To the reader: each result here is what a machine-learned model estimates the named functional would give, not a calculation or measurement. Some random noise has been added.

Evaluating the interface segregation energy (lowest-energy interface site minus semiconductor bulk site) for the Y5Ge3/Si(111) interface with an interstitial Zr atom (remark: an idealized interface) with ML-r2SCAN gives -1.8 eV.
Result for Ge (Fd-3m) containing the Cu-on-Ge substitution and Sb occupying one Ge site as nearest neighbours (remark: all defects neutral), ML-HSE06 level, pair binding energy: about 1.4 eV.
Using ML-HSE06, we find that the incremental binding energy (separate cluster and interstitial minus the combined complex, all neutral) for the dopant-decorated vacancy CV in silicon after capturing interstitial Au is 5.7 eV.
Q: What is the ML-HSE06 neutral binding energy (referenced to the two isolated neutral defects, positive if pairing is favoured) for one La atom in place of a host Be atom next to interstitial Fe in BeO? A: -0.3 eV.
For the binding energy (cost of moving the two defects far apart, all species neutral) of a defect pair in Si with Y on a host lattice site next to one Mg atom in place of a host Si atom, ML-HSE06 yields 2.5 eV.
